Surrogate-model predictions

| Formula | Symmetry | System | Method | Remark | Result |
|---|---|---|---|---|---|
| silicon | - | substitutional Mg on the Si site and a single Na interstitial side by side | estimated HSE06 | - | fixed-charge binding energy for Mg_Si(0) + Na_i(+1) → Mg_Si–Na_i(+1) 0.52 eV |
| monoclinic Ga2O3 | - | complex of chlorine in place of one oxygen atom and copper in place of one gallium atom | surrogate HSE06 | shallow levels aren't counted | transition level for +1/0 relative to the VBM 1.25 eV |
| rutile SnO2 | P42/mnm | nearest-neighbor pair of Ta substituting for Sn and As on the O site | ML-HSE06 | - | defect-pair binding energy for As_O(-1) + Ta_Sn(+1) → As_O–Ta_Sn(0) 0.71 eV |
| HfO2 | Pca21 | P_Hf-Re_Hf complex | ML-predicted HSE06 | - | binding energy (positive if they attract) (P_Hf(+1) + Re_Hf(+1) → P_Hf–Re_Hf(+2)) 0.26 eV |